These calculated values have been blurred a little, so none is exact.

The table lists the approximate HSE06 binding energy Eb (positive if bound) for neutral pair from neutral constituents for a Zn substitutional on Ga neighboring a Fe substitutional on Ga in wurtzite GaN (P63mc, #186) as 0.00 eV.
Approximate r2SCAN+rVV10 with HSE06 band edges predicts the CBM of GeTe relative to ZnTe for cubic GeTe(110) on a ZnTe(110) substrate to be about -1.1 eV.
If you need the CBM of In0.1875Ga0.8125As relative to In0.1875Al0.5Ga0.3125As0.5625P0.4375 for In0.1875Al0.5Ga0.3125As0.5625P0.4375/In0.1875Ga0.8125As on GaAs(001), approximate HSE06 with spin–orbit coupling gives -0.4 eV.
The approximate r2SCAN data give the charge-state transition level (4-/3-) referenced to the VBM for a Zr substitutional on Al neighboring a Ge substitutional on Al in sapphire (Al2O3) (remark: some electrons of Ge_Al–Zr_Al(-3) may be the host's own; some electrons of Ge_Al–Zr_Al(-4) may be the host's own; Ge_Al–Zr_Al(-4) may not be converged; the host may rearrange around Ge_Al–Zr_Al(-4)) as about 7.50 eV.
Note that the approximate r2SCAN grain boundary segregation energy per defect for the Co Σ19(331) GB with N_i at site 1 is -1.1 eV.
Approximate r2SCAN (VASP, unrelaxed, cells: 4, k points: 2) puts the change in electron Schottky barrier height for sample 14 of the contact of amorphous Ti0.50Si0.50 on silicon with Si replaced by B at plane 2, site 1 (4 Si neighbours) at about 0.3 eV.
The entry for the a-HfO2/crystalline Ta interface, with 4.5 O/nm² at the interface (remark: a learned potential made the glass) records the approximate r2SCAN work of separation with slabs frozen at the interface geometry as 3.2 J m⁻².
The charge-state transition level (0/2+) referenced to the VBM for O on P's site next to Si on In's site in zinc-blende InP (F-43m), according to approximate HSE06, is 1.1 eV.
The approximate r2SCAN prediction for the charge-state transition level (4-/3-) referenced to the VBM of a Ti substitutional on Hf neighboring a Sr substitutional on Hf in hafnium zirconium oxide HfZrO4 (Pc, #7, alloy with ordered site occupancy) is about 4.93 eV.
For Ge on La's site next to N on O's site in hexagonal La2O3 (P-3m1) (remark: the host may rearrange around Ge_La–N_O(-2)), the metastable charge-state transition level (3-/2-) referenced to the VBM expected from approximate HSE06 is about 5.08 eV.
The approximate HSE06 result for the binding energy Eb (positive if bound) for neutral pair from neutral constituents of a Mg substitutional on In neighboring a Mg substitutional on In in bixbyite In2O3 (Ia-3, #206) is 1.64 eV.
Approximate r2SCAN with hybrid band edges valence band offset (barrier for holes) for a-Mg0.6Ga0.4O1.2 deposited on GaN (remark: a learned potential made the glass): about 1.52 eV.
For the CBM of MoSe2 relative to PbFI for monolayer MoSe2 stacked on monolayer PbFI, the approximate r2SCAN+rVV10 with HSE06 band edges value is about 0.3 eV.
Approximate r2SCAN predicts the work of separation with slabs frozen at the interface geometry for the a-Al2O3/crystalline CrPd interface, with 7 O/nm² at the interface (remark: a learned potential made the glass) to be 2.01 J m⁻².
This section concerns C on Ga's site next to interstitial N in wurtzite GaN (P63mc), whose binding energy Eb (positive if bound) for neutral pair from neutral constituents in approximate HSE06 is about 3.68 eV.
The approximate HSE06 value of the three-dimensional migration energy for the Li–vacancy pair moving on the Zn sublattice in zincblende ZnS (F-43m, #216, charge state -3) (remark: The guest and the vacancy have formal charges of one sign, so they may repel, and be kept together only by the definition) is 1.37 eV.
Note that the approximate r2SCAN+rVV10 with HSE06 band edges VBM of ScN relative to CdSe for ScN(100) on a cubic CdSe(100) substrate is 1.3 eV.
